Surrogate-model predictions

Q: What does ML-predicted HSE06 give for Se on O moving with a neighbouring V_O [+2] in ZrO2 in P21/c (monoclinic)?
A: The long-range migration barrier is 2.35 eV.

Q: What does ML-HSE06 give for Mn on the Si site paired with a vacancy on the Si site in 4H-SiC in P63mc (remark: shallow levels aren't counted)?
A: The -3/-4 charge-state transition energy above the VBM is 3.12 eV.

Task: estimate the ML-HSE06 result for the La_Al substitutional defect in the first coordination shell of a single Cu interstitial in α-Al2O3.
Answer: pair binding energy at total charge +1 0.31 eV

Task: estimate the ML-predicted HSE06 result for a nearest-neighbor pair of a W_Hf substitution and Na in place of one Hf atom in monoclinic HfO2 in P21/c (remark: shallow levels aren't counted).
Answer: ε(-3/-4) above the valence band maximum 5.67 eV

Q: What does estimated HSE06 give for the Ta-on-Ge substitution and the N_O substitutional defect on neighbouring sites in rutile GeO2 (remark: shallow levels aren't counted)?
A: The +6/+1 level, VBM-referenced is 0.15 eV.

Q: What does surrogate HSE06 give for substitutional Y on the Si sublattice beside Ga in place of one Si atom in α-quartz SiO2?
A: The binding energy at E_F = the conduction band's bottom is -1.15 eV.

Q: What does ML-HSE06 give for the Al_Ge-Mn_i pair in diamond-cubic Ge in Fd-3m?
A: The charge-conserving binding energy for Al_Ge(-1) + Mn_i(+2) → Al_Ge–Mn_i(+1) is 0.89 eV.

Task: estimate the ML-estimated HSE06 result for a complex of a vacancy on the Ga sublattice and interstitial O at nearest-neighbour separation in wurtzite GaN in P63mc.
Answer: binding energy of the complex formed via v_Ga(-3) + O_i(0) → v_Ga–O_i(-3) 1.23 eV

Q: What does ML-HSE06 give for N at an interstitial site and substitutional Zr on the Ga site on neighbouring sites in β-Ga2O3?
A: The fixed-charge binding energy for Zr_Ga(+1) + N_i(0) → Zr_Ga–N_i(+1) is 0.18 eV.

Q: What does ML-estimated HSE06 give for interstitial N next to interstitial Na in wurtzite AlN in P63mc (remark: shallow levels aren't counted)?
A: The location of ε(+1/0) above the valence band edge is 1.95 eV.

Task: estimate the ML-HSE06 result for one C atom in place of a host As atom and the Y_Ga substitutional defect on neighbouring sites in ZB GaAs.
Answer: neutral binding energy 0.31 eV